Estimates, from a fitted model

For each compound: ML-estimated average volume per atom [Å³]; ML-estimated Debye temperature [kelvin]; ML-estimated thermal conductivity k [W/(m K)]; ML-estimated formation enthalpy [eV/atom]
potassium lead bromide K$_{4}$PbBr$_{6}$ is 35.0 141 0.50 -1.68
CaZnCl4 is 25.8 216 1.18 -2.08
ZrSr$_{3}$Bi$_{2}$NO$_{6}$F is 16.33 309 0.99 -2.53
CrAg3IO4 is 15.64 197 0.70 -0.94
Al$_{3}$B$_{2}$Eu is 15.71 459 11.3 -0.37
Sr$_{6}$Fe$_{2}$Mo$_{3}$Br$_{2}$O$_{14}$ is 15.62 321 2.13 -2.55
P-62m Tb3Mn3In2Si is 21.6 268 2.03 -0.50
W$_{3}$N$_{2}$O$_{10}$ is 14.32 270 3.01 -1.56
Ba$_{3}$Li$_{8}$Ho$_{2}$Cd$_{6}$Sn$_{8}$ is 24.9 232 1.00 -0.51
copper gold fluoride CuAu$_{2}$F$_{8}$ is 13.92 195 1.45 -1.26
Na2CuAlF7 is 12.02 429 2.24 -3.05
LiH$_{5}$Br$_{2}$O$_{6}$F$_{4}$ is 11.65 279 0.98 -0.85
ordered K$_{0.5}$Li$_{0.5}$TaO$_{3}$ is 11.97 514 5.1 -2.93
Gd4TiSi2O9F6 is 12.88 416 2.30 -3.76
samarium fluoride SmF$_{2}$ is 15.38 317 5.3 -3.92
Dy3CdRh3SO13 is 12.21 382 1.93 -2.26
Rb$_{5}$CaSc$_{3}$Ni$_{4}$F$_{24}$ is 14.96 372 1.80 -3.29
AlS (aluminium monosulfide) is 20.9 323 11.6 -1.22
thallium scandium oxide Tl$_{0.8}$Sc$_{1.2}$O$_{3}$ (Ia$\bar{3}$, cubic) is 12.75 414 5.5 -2.70
Sm-Ce-Pt compound SmCePt is 26.4 160 3.03 -0.92
CrFeC$_{12}$NO$_{8}$F$_{2}$ is 15.64 315 3.97 -0.69
P21/c TiAg2H6C4O2F6 is 11.43 223 1.05 -1.24
Ge$_{5}$K$_{8}$PbW (C2/c, monoclinic) is 33.2 169 0.70 -0.22
Sr$_{3}$GaF$_{9}$(H$_{2}$O) is 12.80 335 1.22 -3.27